To the reader: each result here is what a machine-learned model estimates the named functional would give, not a calculation or measurement. Some random noise has been added.

ML-estimated HSE06 hybrid DFT puts the binding energy Eb (positive if bound) for neutral defects for the (Au_i–Sc_Ge) defect complex in zinc blende Si0.5Ge0.5 (an ordered alloy) at 2.6 eV.
In the case of Sr on Si's site next to interstitial B in diamond cubic Si (Fd-3m), the binding energy (positive if they attract) (between neutral defects) from ML-estimated HSE06 hybrid DFT is 3.27 eV.
According to ML-estimated HSE06 hybrid DFT, the binding energy of the complex for neutral pair from neutral constituents (positive = bound) for Al on Ge's site next to Sc on Si's site in zinc-blende SiGe (F-43m, an ordered alloy) equals 0.4 eV.
For the complex formed by a missing silicon atom and a lithium interstitial defect (V_{Si}–Li_{i}) in zinc-blende Si0.5Ge0.5 (ordered arrangement of the alloy atoms), we find the ML-estimated HSE06 hybrid DFT pair binding energy for neutral pair from neutral constituents (energy released on pairing) to be about 1.8 eV.
Using ML-estimated HSE06 hybrid DFT, we find that the complex binding energy for neutral pair from neutral constituents (isolated defects minus complex) for Sr on Ge's site next to interstitial Cr in zinc-blende SiGe (F-43m, an ordered alloy) is 2.2 eV.
Applied to Re at a substitutional site next to Ge at a substitutional site (Re<sub>Si</sub>–Ge<sub>Si</sub>) in Si, ML-estimated HSE06 hybrid DFT gives the E<sub>bind</sub> (neutral pair from neutral constituents, positive = bound) as -0.1 eV.
